Machine-learning estimates, not calculations

Within estimated HSE06, one Mg atom in place of a host Be atom paired with interstitial H at nearest-neighbour distance in wurtzite BeO in P63mc is found to have a binding energy associated with Mg_Be(0) + H_i(+1) → Mg_Be–H_i(+1) of 0.21 eV.
A single F atom replacing Si paired with one S atom in place of a host C atom at nearest-neighbour distance in 4H-SiC was studied in estimated HSE06, where its binding energy (positive if they attract) (F_Si(-1) + S_C(+2) → F_Si–S_C(+1)) equals 3.42 eV.
A nearest-neighbor pair of carbon replacing an oxygen atom and barium in place of one zirconium atom in m-ZrO2 was studied in surrogate HSE06, where its E_B (neutral) equals 4.71 eV.
Within surrogate HSE06, Ge on Ga's site next to Na on Ga's site in wurtzite GaN is found to have an equilibrium binding energy at the valence band's top of 0.23 eV.
Within ML-estimated HSE06, Mn at an interstitial site paired with Ge on the Cu sublattice at nearest-neighbour distance in cuprite Cu2O is found to have an energy gain upon Ge_Cu(+1) + Mn_i(+1) → Ge_Cu–Mn_i(+2) of -0.1 eV.
Within ML-predicted HSE06, a H_i interstitial beside Zn on the Si site in β-Si3N4 is found to have a defect-pair binding energy for Zn_Si(-1) + H_i(+1) → Zn_Si–H_i(0) of 1.26 eV.
Within ML-predicted HSE06, Se on O's site next to a vacancy of Zn in InGaZnO4 in P2/m (an ordered alloy) (remark: shallow levels aren't counted) is found to have a transition level below conduction band (0/-2) of 0.77 eV.
Substitutional Na on the Ga site immediately neighbouring a single Si atom replacing As in cubic GaAs was studied in ML-HSE06 (remark: shallow levels aren't counted), where its charge transition level (0/-1) below the conduction band minimum equals 1.14 eV.